A fitted model's guesses for real and hypothetical materials (not first-principles results):

When the junction between In0.625Al0.375As and In0.8125Al0.1875As on InAs(001) is calculated with ML-HSE06+SOC (remark: this method failed a lab check), the ΔE_v (first layer relative to the second layer) is 0.0 eV. We ran ML-HSE06+SOC on the junction between GaAs0.5625P0.4375 and GaAs0.3125P0.6875 on GaAs(001) (remark: this method failed a lab check) and found that its ΔE_v (first layer relative to the second layer) is 0.1 eV. When the junction between GaAs and Al0.75Ga0.25As0.6875Sb0.3125 on In0.49Ga0.51As(110) is calculated with ML-HSE06+SOC (remark: this method failed a lab check), the ΔE_v (first layer relative to the second layer) is 0.1 eV. We ran ML-HSE06+SOC on the junction between AlAs and In0.5Ga0.5As on GaAs(110) (remark: this method failed a lab check) and found that its ΔE_v (first layer relative to the second layer) is -0.8 eV. We ran ML-HSE06+SOC on the junction between In0.375Ga0.625As0.8125P0.1875 and In0.4375Ga0.5625As on In0.75Al0.25P(001) (remark: this method failed a lab check) and found that its ΔE_v (first layer relative to the second layer) is -0.1 eV. When the junction between AlAs0.3125Sb0.6875 and AlAs on InP(001) is calculated with ML-HSE06+SOC (remark: this method failed a lab check), the ΔE_v (first layer relative to the second layer) is 0.6 eV. When the junction between In0.25Ga0.75P and Si0.3125Ge0.6875 on Ge(001) is calculated with ML-HSE06+SOC (remark: this method failed a lab check), the ΔE_v (first layer relative to the second layer) is -0.7 eV. When Al0.9375Ga0.0625P/GaAs0.125P0.875 on In0.625Ga0.375P(001) is calculated with ML-HSE06+SOC (remark: this method failed a lab check), the ΔE_v (first layer relative to the second layer) is -0.6 eV. When the junction between In0.875Ga0.125P and In0.5Al0.125Ga0.375As0.6875P0.3125 on GaAs(001) is calculated with ML-HSE06+SOC (remark: this method failed a lab check), the ΔE_v (first layer relative to the second layer) is -0.3 eV. We ran ML-HSE06+SOC on the junction between Hg0.3125Mg0.6875S and In0.625Al0.375P on GaAs(001) (remark: this method failed a lab check) and found that its ΔE_v (first layer relative to the second layer) is -1.0 eV. We ran ML-HSE06+SOC on the junction between AlAs0.3125Sb0.6875 and InAs0.125P0.875 on AlP(001) (remark: this method failed a lab check) and found that its ΔE_v (first layer relative to the second layer) is 0.7 eV. We ran ML-HSE06+SOC on the junction between In0.25Ga0.75As0.5P0.5 and Si0.46875Ge0.53125 on GaAs(001) (remark: this method failed a lab check) and found that its ΔE_v (first layer relative to the second layer) is -0.4 eV.